Estimated by a model fitted to DFT

Compound  Method  Remark  Result
B2 YbIn(111) deposited on B3 AlSb(110)  ML-r2SCAN+rVV10  this method failed a lab check: work of separation  work of separation (WoS) 1.44 J m⁻²
Pm-3m MgAg(110) on Fm-3m Ag(110)  ML-r2SCAN+rVV10  -  work of separation (WoS) 2.03 J m⁻²
cubic PrH2(110) deposited on hexagonal PbI2(0001) [4H polytype]  ML-r2SCAN+rVV10  this method failed a lab check: work of separation  work of separation (WoS) 0.51 J m⁻²
hexagonal LaGa2(0001) deposited on chalcopyrite AgGaTe2(101)  ML-r2SCAN+rVV10  this method failed a lab check: work of separation  work of separation (WoS) 2.04 J m⁻²
interface between Re(0001) and BeAl2O4(100) (olivine type)  ML-r2SCAN+rVV10  this method failed a lab check: a work of adhesion's change between two substrates  interfacial cleavage energy 1.62 J m⁻²
C11b TaNi2(001) deposited on rhombohedral NaRhO2(10-14)  ML-r2SCAN+rVV10  this method failed a lab check: work of separation  work of separation (WoS) 3.35 J m⁻²
orthorhombic SrZrO3(010) deposited on B3 BeTe(110)  ML-r2SCAN+rVV10  -  work of separation (WoS) 1.08 J m⁻²
Fm-3m TaN(100) on Fm-3m Pt(100)  ML-r2SCAN+rVV10  -  work of separation (WoS) 4.43 J m⁻²
I41/amd TiO2(101) on R-3m NaN3(11-20)  ML-r2SCAN+rVV10  -  work of separation (WoS) 0.58 J m⁻²
monoclinic LaNbO4(110) deposited on cubic Rb2O(100)  ML-r2SCAN+rVV10  -  work of separation (WoS) 1.3 J m⁻²
cementite-type Cr3C(010) deposited on PuBr3-type DyCl3(010)  ML-r2SCAN+rVV10  this method failed a lab check: work of separation  work of separation (WoS) 1.25 J m⁻²
hexagonal Hf5Si3(0001) deposited on hexagonal TlInS2(0001)  ML-r2SCAN+rVV10  this method failed a lab check: work of separation  work of separation (WoS) 1.68 J m⁻²
orthorhombic Ni2Si(100) deposited on tetragonal Nb5Si3(100)  ML-r2SCAN+rVV10  -  work of separation (WoS) 4.32 J m⁻²
Cc Ga2Se3(010) on F-43m CdTe(110)  ML-r2SCAN+rVV10  -  work of separation (WoS) 0.4 J m⁻²
tetragonal Rb2HgO2(001) deposited on rhombohedral CuGaO2(01-12)  ML-r2SCAN+rVV10  -  work of separation (WoS) 0.35 J m⁻²
orthorhombic ScSi(001) deposited on hexagonal TaSi2(10-10)  ML-r2SCAN+rVV10  -  work of separation (WoS) 2.81 J m⁻²
interface between K(110) and Al2SiO5(001) (andalusite type)  ML-r2SCAN+rVV10  this method failed a lab check: a work of adhesion's change between two substrates  interfacial cleavage energy 0.74 J m⁻²
monoclinic Co2Al9(001) deposited on hexagonal AlB2(10-12)  ML-r2SCAN+rVV10  -  work of separation (WoS) 3.07 J m⁻²
tetragonal Zr3Te(101) deposited on half-Heusler LiAlGe(110)  ML-r2SCAN+rVV10  this method failed a lab check: work of separation  work of separation (WoS) 1.87 J m⁻²
cubic SrTl(110) deposited on fcc Cu(110)  ML-r2SCAN+rVV10  -  work of separation (WoS) 2.07 J m⁻²
body-centered cubic Ta(110) deposited on tetragonal HgCdTe2(112) [zincblende (110)]  ML-r2SCAN+rVV10  this method failed a lab check: work of separation  work of separation (WoS) 2.16 J m⁻²
interface between Cu3Au(111) and LiF(110) (rock salt type)  ML-r2SCAN+rVV10  this method failed a lab check: a work of adhesion's change between two substrates  interfacial cleavage energy 0.54 J m⁻²
body-centered cubic Li(110) deposited on cubic Mg2Sn(110)  ML-r2SCAN+rVV10  this method failed a lab check: work of separation  work of separation (WoS) 1.34 J m⁻²
tetragonal YB4(100) deposited on orthorhombic ZrGeTe4(010)  ML-r2SCAN+rVV10  this method failed a lab check: work of separation  work of separation (WoS) 1.31 J m⁻²
tetragonal LaOF(100) deposited on orthorhombic CaZrO3(001)  ML-r2SCAN+rVV10  -  work of separation (WoS) 1.26 J m⁻²
B2 NdZn(100) deposited on tetragonal BaTe2(100)  ML-r2SCAN+rVV10  this method failed a lab check: work of separation  work of separation (WoS) 1.83 J m⁻²
tetragonal AgAuF4(112) deposited on rhombohedral Sr2NI(0001)  ML-r2SCAN+rVV10  -  work of separation (WoS) 1.03 J m⁻²
Immm Nb3B4(001) on R-3m PdCoO2(01-15)  ML-r2SCAN+rVV10  -  work of separation (WoS) 3.98 J m⁻²
MgCu2-type ZrW2(111) deposited on tetragonal TiH2(101)  ML-r2SCAN+rVV10  -  work of separation (WoS) 4.39 J m⁻²
tetragonal BaHI(001) deposited on β-TeO3(10-11)  ML-r2SCAN+rVV10  -  work of separation (WoS) 0.66 J m⁻²
Fm-3m CoSi2(110) on Pnma Sb2S3(101)  ML-r2SCAN+rVV10  this method failed a lab check: work of separation  work of separation (WoS) 1.2 J m⁻²
hexagonal Ru7B3(0001) deposited on tetragonal SrMoO4(001)  ML-r2SCAN+rVV10  this method failed a lab check: work of separation  work of separation (WoS) 1.41 J m⁻²